| Compound | Functional | Remark | Result |
|---|---|---|---|
| interface between a-Ta0.8Er0.2O2.3 and GaN | ML-r2SCAN with hybrid band edges | a learned potential made the glass; this method failed a lab check; 4f levels left out | conduction band lineup (Ta0.8Er0.2O2.3 measured from GaN) 1.43 eV |
| interface between a-Zr0.9Sm0.1O1.19N0.51 and 1L-MoS2 | ML-r2SCAN with hybrid band edges | a learned potential made the glass; this method failed a lab check; 4f levels left out | conduction band lineup (Zr0.9Sm0.1O1.19N0.51 measured from MoS2) 1.72 eV |
| amorphous Nd0.7Lu0.3O1.5 on GaN | ML-r2SCAN with hybrid band edges | a learned potential made the glass; this method failed a lab check; 4f levels left out | conduction band lineup (Nd0.7Lu0.3O1.5 measured from GaN) 1.37 eV |
| interface between a-Al0.7Ga0.3O1.29N0.14 and 1L-WS2 | ML-r2SCAN with hybrid band edges | a learned potential made the glass; this method failed a lab check | conduction band lineup (Al0.7Ga0.3O1.29N0.14 measured from WS2) 0.94 eV |